{"formula": "a-La0.68Al0.32O1.5", "xc": "ML-r²SCAN", "remark": "a learned potential made the glass", "ε_s": 20.8}
{"formula": "a-Zr0.52Ta0.36Ti0.12O2.18", "xc": "ML-r²SCAN", "remark": "a learned potential made the glass", "ε_s": 22.2}
{"formula": "a-Hf0.53Al0.35Si0.12OxNy (N/(N+O) = 0.23)", "xc": "ML-r²SCAN", "remark": "a learned potential made the glass", "ε_s": 15.1}
{"formula": "a-Sr0.75Ta0.25O1.375", "xc": "ML-r²SCAN", "remark": "a learned potential made the glass", "ε_s": 14.0}
{"formula": "a-Si0.77Al0.14La0.09OxNy (N/(N+O) = 0.28)", "xc": "ML-r²SCAN", "remark": "a learned potential made the glass", "ε_s": 7.6}
{"formula": "a-Hf0.53Y0.43Al0.04O1.765", "xc": "ML-r²SCAN", "remark": "a learned potential made the glass", "ε_s": 18.9}
{"formula": "a-Al0.69Nb0.28W0.03O1.825", "xc": "ML-r²SCAN", "remark": "a learned potential made the glass", "ε_s": 12.3}
{"formula": "a-Ta0.45Si0.4Zr0.15OxNy (N/(N+O) = 0.33)", "xc": "ML-r²SCAN", "remark": "a learned potential made the glass", "ε_s": 14.7}